crystal; method; remark; valence offset (film less substrate) [eV]
C2/c Ba2ZnO3(010) on I4/mcm AgAuF4(100); ML-r2SCAN+rVV10 with HSE06 band edges; -; 0.9
P3m1 CuScS2(11-20) on Fm-3m ZrO2(110); ML-r2SCAN+rVV10 with HSE06 band edges; -; 3.0
RbSmO2 (10-14)/InP (100) stack, coincidence cell 2; ML-r2SCAN+rVV10 with HSE06 band edges; 4f levels left out; -1.8
BaO2 (001)/TiO2 (112) [I41/amd] stack, coincidence cell 3; ML-r2SCAN+rVV10 with HSE06 band edges; -; 2.5
Bi2MoO6 (100)/Li2S (110) stack, coincidence cell 3; ML-r2SCAN+rVV10 with HSE06 band edges; -; -1.3
BeO (11-20)/ZnCN2 (110) stack; ML-r2SCAN+rVV10 with HSE06 band edges; -; -1.5
InF3 (10-14)/BaCO3 (101) stack; ML-r2SCAN+rVV10 with HSE06 band edges; -; -3.1
ZnPtF6 (01-12)/Lu2SiO5 (20-1) stack; ML-r2SCAN+rVV10 with HSE06 band edges; -; -1.3
AgAuF4 (112)/TaON (11-1) stack; ML-r2SCAN+rVV10 with HSE06 band edges; -; -0.8
Ba5Ta4O15 (0001)/Sr3P4 (100) stack; ML-r2SCAN+rVV10 with HSE06 band edges; -; -3.0
CdSnP2 (110)/B6As (10-11) stack; ML-r2SCAN+rVV10 with HSE06 band edges; -; 0.8
trigonal Pr2O3 (01-11)/hexagonal MoTe2 (0001) stack, coincidence cell 2; ML-r2SCAN+rVV10 with HSE06 band edges; 4f levels left out; -1.3
ZnAl2S4 (111)/CaZn2P2 (0001) stack; ML-r2SCAN+rVV10 with HSE06 band edges; -; -1.5
PbTe (110)/AgAlS2 (101) stack; ML-r2SCAN+rVV10 with HSE06 band edges; -; 1.0
SnO2 (100)/CuInS2 (110) stack, coincidence cell 2; ML-r2SCAN+rVV10 with HSE06 band edges; -; -2.5
CaCd2P2 (10-11)/WO3 (001) stack; ML-r2SCAN+rVV10 with HSE06 band edges; -; 2.1
PdS2 (001)/Ag2BaS2 (0001) stack; ML-r2SCAN+rVV10 with HSE06 band edges; -; 0.0
InAs (110)/CsICl2 (11-20) stack; ML-r2SCAN+rVV10 with HSE06 band edges; -; 1.8
GdAlO3 (001)/Gd2Sn2O7 (110) stack; ML-r2SCAN+rVV10 with HSE06 band edges; 4f levels left out; 0.1
Pnnm CaCl2(010) on P-3m1 TiS2(0001); ML-r2SCAN+rVV10 with HSE06 band edges; -; -2.2
Ag2SeO4 (011)/Bi2SiO5 (100) stack; ML-r2SCAN+rVV10 with HSE06 band edges; -; 0.7
RbHoS2 (0001)/CuGaS2 (101) stack; ML-r2SCAN+rVV10 with HSE06 band edges; 4f levels left out; 1.7
KF (100)/Sr3Sn2O7 (100) stack; ML-r2SCAN+rVV10 with HSE06 band edges; -; -3.3
InSb (100)/RbLuS2 (0001) stack; ML-r2SCAN+rVV10 with HSE06 band edges; -; -0.1